Machine-learning estimates, not calculations

ML-predicted r²SCAN+rVV10 gives an YZn (110)/Pd (110) stack a work of interfacial separation of 4.33 J/m^2.

ML-predicted r²SCAN+rVV10 gives a Zr2Se (100)/TbZn (110) stack a work of interfacial separation of 1.95 J/m^2.

ML-predicted r²SCAN+rVV10 gives a ScSi (111)/Cr3Si (100) stack a work of interfacial separation of 3.49 J/m^2.

ML-predicted r²SCAN+rVV10 predicts that a NbGa3 (112)/TiSi2 (010) [Cmcm] stack has a work of interfacial separation of 3.09 J/m^2.

ML-predicted r²SCAN+rVV10 predicts that a NaAlF4 (010)/HfPdSn (110) stack has a work of interfacial separation of 0.47 J/m^2.

ML-predicted r²SCAN+rVV10 predicts that I41md NbP(001) on Pnma Sr2Si(100) (remark: this method failed a lab check: work of separation) has a work of interfacial separation of 2.17 J/m^2.

ML-predicted r²SCAN+rVV10 gives a MgCu2 (111)/FeNi3 (111) stack a work of interfacial separation of 3.79 J/m^2.

ML-predicted r²SCAN+rVV10 gives a Mo3Ga (111)/CaAgAs (0001) stack (remark: this method failed a lab check: work of separation) a work of interfacial separation of 1.93 J/m^2.

ML-predicted r²SCAN+rVV10 gives a LaRh (010)/Co2FeAl (100) stack a work of interfacial separation of 3.11 J/m^2.

ML-predicted r²SCAN+rVV10 predicts that a BiFeO3 (11-20)/LaGaO3 (001) stack has a work of interfacial separation of 2.88 J/m^2.

ML-predicted r²SCAN+rVV10 predicts that a GaAs (110)/CdSiAs2 (101) stack has a work of interfacial separation of 0.69 J/m^2.

ML-predicted r²SCAN+rVV10 gives a Co2FeAl (111)/YSi (111) stack a work of interfacial separation of 3.48 J/m^2.

ML-predicted r²SCAN+rVV10 gives a LiPd (0001)/K (111) stack a work of interfacial separation of 1.43 J/m^2.

ML-predicted r²SCAN+rVV10 gives a Ta2GaC (0001)/ZnGa2O4 (111) stack (remark: this method failed a lab check: work of separation) a work of interfacial separation of 3.69 J/m^2.

ML-predicted r²SCAN+rVV10 predicts that a BaMoO3 (111)/WS2 (0001) stack (remark: this method failed a lab check: work of separation) has a work of interfacial separation of 2.08 J/m^2.

ML-predicted r²SCAN+rVV10 predicts that a PtSn (10-10)/NiAl (110) stack has a work of interfacial separation of 2.29 J/m^2.

ML-predicted r²SCAN+rVV10 predicts that P-6m2 TaN(10-10) on Pnnm NiSb2(101) has a work of interfacial separation of 0.85 J/m^2.

ML-predicted r²SCAN+rVV10 gives a PdSi (101)/Nb (110) stack a work of interfacial separation of 3.62 J/m^2.

ML-predicted r²SCAN+rVV10 predicts that Pm-3m NdZn(100) on P-6m2 MoP(10-10) has a work of interfacial separation of 2.93 J/m^2.

ML-predicted r²SCAN+rVV10 gives a monoclinic ZrO2 (110)/BaGeO3 (001) stack a work of interfacial separation of 1.31 J/m^2.

ML-predicted r²SCAN+rVV10 predicts that an Y2C (10-14)/KI (110) stack (remark: this method failed a lab check: work of separation) has a work of interfacial separation of 0.35 J/m^2.

ML-predicted r²SCAN+rVV10 predicts that Pt(111) on RuO2(101) (rutile structure) (remark: this method has passed no lab check, and failed one on pairs that react) has a work of separation (WoS) of 1.89 J/m^2.

ML-predicted r²SCAN+rVV10 predicts that CaMoO4 (001) with a Ti (0001) overlayer (remark: this method failed a lab check: a work of adhesion's change between two substrates) has a work of separation (WoS) of 3.2 J/m^2.

ML-predicted r²SCAN+rVV10 gives a Ru7B3 (0001)/LuIr2 (100) stack a work of interfacial separation of 4.12 J/m^2.